Properties predicted by machine learning for materials that may not exist

| Formula | Symmetry | Case | Theory | Result |
|---|---|---|---|---|
| As3AuGaLi3Zn | C222_1 | (0 1 1) surface plane | ML-DFT (r2SCAN) | VBM depth below vacuum 4.09 eV |
| AsCuSe3Sr | P2_1/m | - | ML-r²SCAN and PBEsol+U | static dielectric constant 56.0 |